Approximate values from a learned model for materials that may not exist (not simulated directly):

| formula | functional | conduction band offset E_c(GeSe) − E_c(CaO2) [eV] |
|---|---|---|
| GeSe(100) [Pnma]/CaO2(001) [I4/mmm], lattice match 2 | ML-r²SCAN+rVV10 with HSE06 band edges | -2.3 |